Machine-learning estimates, not calculations

Os(0001)/Ga4GeO8(20-1) was studied in surrogate r2SCAN+rVV10 (remark: this method failed a lab check: work of separation), where its interfacial work of separation equals 0.9 J m⁻².
NdZn(100)/Tl(0001) was studied in surrogate r2SCAN+rVV10, where its interfacial work of separation equals 1.6 J m⁻².
Within surrogate r2SCAN+rVV10, Pm-3m SmRh(100) on Fm-3m ZrB12(100) is found to have an interfacial work of separation of 4.29 J m⁻².
Imma BaPbO3(001) on F-43m GaSb(110) was studied in surrogate r2SCAN+rVV10, where its interfacial work of separation equals 1.94 J m⁻².
Within surrogate r2SCAN+rVV10, ThSe(100)/CoGa(110) is found to have an interfacial work of separation of 2.44 J m⁻².
Fm-3m ThN(100) on Pm-3m ErMg(110) was studied in surrogate r2SCAN+rVV10, where its interfacial work of separation equals 2.01 J m⁻².
Pnma K2SO4(100) on Fm-3m MgO(100) was studied in surrogate r2SCAN+rVV10, where its interfacial work of separation equals 0.39 J m⁻².
HgIn(10-14)/cubic ZrO2(111) was studied in surrogate r2SCAN+rVV10 (remark: this method failed a lab check: work of separation), where its interfacial work of separation equals 0.58 J m⁻².